Estimates for ideal, clean interfaces

Q: What does ML-estimated r²SCAN+rVV10 give for cubic YSb(100) grown on bcc V(110)?
A: The W_sep is 2.6 J m⁻².

Q: What does ML-estimated r²SCAN+rVV10 give for hexagonal BaAgP(10-10) grown on tetragonal SnF4(001)?
A: The W_sep is 0.4 J m⁻².